1. CaMgPtCu (F-43m): ML-DFT-r2SCAN modulus of hydrostatic compression 74 GPa
2. LaCrIn2 (No. 63): ML-DFT-r2SCAN modulus of hydrostatic compression 60 GPa